Surrogate-model predictions

InGaZnO4 in P2/m, Hf on In's site next to interstitial Li, an ordered alloy by estimated HSE06 => binding energy (positive if they attract) (between neutral defects) -0.23 eV
4H-SiC, Ta on Si's site next to interstitial K by ML-predicted HSE06 => binding energy (attraction positive) for Ta_Si(-1) + K_i(+1) → Ta_Si–K_i(0) 0.96 eV
tetragonal rutile SnO2, P at a site normally held by Sn next to N at an interstitial site by estimated HSE06 (remark: shallow levels aren't counted) => location of ε(+3/+2) above the valence band edge 0.95 eV
2H-MoS2 in P63/mmc, V_Mo-Ni_i pair by surrogate HSE06 (remark: shallow levels aren't counted) => E(-2/-3) − E_VBM 1.41 eV